Predictions of a model fitted to DFT for known or invented materials (not simulated directly).

[ML-r2SCAN] BiF6NaZn [P-31c, No. 163]: E(VB) − E(VB−1) = 0.106 eV
[ML-r2SCAN] LiMgInF6 [P-31c]: E(VB) − E(VB−1) = 0.000 eV
[ML-r²SCAN+rVV10] antimony trichloride (SbCl3) [Pnma, No. 62]: E(VB) − E(VB−1) = 0.001 eV
[ML-r²SCAN+rVV10] Br3Cl3Na2Np [R-3m, No. 166]: E(VB) − E(VB−1) = 0.008 eV